Estimates, from a fitted model

For each compound: ML-estimated band gap [eV]; ML-estimated melting point [K]; ML-estimated highest optical phonon frequency [cm⁻¹]; ML-estimated bulk modulus B [GPa]; ML-estimated shear modulus [GPa]
In0.97Al0.03CuGeSe4 = 1.5 1077 300 41 21
Ca0.8Ba0.2F2 (calcium barium fluoride) = 10.9 1509 376 74 37
Y1.5B1.5GaS6 = 2.9 1269 742 70 33
Mg0.96Hg0.04Se (magnesium mercury selenide) = 3.9 1690 241 63 37
Cu0.67Ag1.33ZnSnS4 = 1.6 1192 356 60 22
RhSe4 (rhodium selenide) = 0.9 1004 266 61 36
BaGdAgSe3 (barium gadolinium silver selenide) = 2.1 1524 181 48 26
CH6NSn0.96Ge0.04I3 = 1.1 508 2716 12 6.0
In0.95Ga0.05N (indium gallium nitride) = 1.0 1623 608 130 60
NdLaFe2O6 (neodymium lanthanum iron oxide) = 2.1 1939 669 170 79
ZnSbS = 1.1 1066 313 44 25
Ca2.88Sr0.12N2 = 1.8 1654 522 79 38
CaF4O2Ti = 4.1 1088 848 51 29
Ba2Cu0.25Ca0.75TeO6 = 2.8 1933 767 110 58
SrTi(TaS4)2 (C2/c, #15) = 0.9 1393 437 44 25
CeHgAsO = 0.71 1514 405 75 32
Tl4SnO3 (thallium tin oxide) = 1.4 835 439 23 13
K4BiBrO3 = 3.3 1035 537 23 12
Al0.88B0.12N = 5.8 2173 943 210 130
Ga2NiAg2Bi10S20 = 1.0 994 344 47 20
Al0.31Ga0.69N = 4.1 2250 750 200 120
In0.6Al1.4HgSe4 (indium aluminum mercury selenide) = 2.1 1224 384 39 19
RbCr5O8 (rubidium chromium oxide) (C2/m, #12) = 2.5 2190 706 160 78
Ag0.4Cs0.6AuS2 (silver cesium gold sulfide) (C2/m, #12) = 1.7 854 392 22 10